Estimates, from a fitted model

Columns: ML-estimated shear modulus [gigapascals]; ML-estimated modulus of compression [GPa]; ML-estimated volume per atom [Å³]
CaFe0.98Co0.02Si2O6 is 59 120 11.25
SrCdSn2O6 is 68 150 13.08
P-1 LaHgTe3O8 is 23.4 47 16.52
SiC1.017P0.009Ge0.006 is 186 210 10.40
CrNiGe2Se2S4 is 23.5 40 20.2
TbGaO3 is 92 190 11.34
Pr2SrGa2O7 is 80 150 12.73
Pmmm Ca2GdCu3O7 is 66 120 11.90
V0.01Cu2Ge0.99Se3 is 24.0 60 21.7
P63/mmc Ga2CS is 66 110 15.82
Yb2MgB4Os3 is 79 180 14.02
Ca2Sr(AsO4)2 is 41.8 90 13.23
Yb2S3O12 is 25.8 41 14.23
HfPt2 is 72 210 16.83
Ba0.92Ni4Sn5.68Sb6.32 is 45.3 90 23.2
H3C2SBrO is 5.2 10 13.96